Predictions of a model fitted to DFT (not calculations).

* Al3Sc(111) in contact with rutile-structured SiO2(100): ML-r2SCAN+rVV10 with HSE06 band edges barrier height ΦBn 2.45 eV
* La(111) in contact with bixbyite-structured In2O3(110): ML-r2SCAN+rVV10 with HSE06 band edges barrier height ΦBn -0.57 eV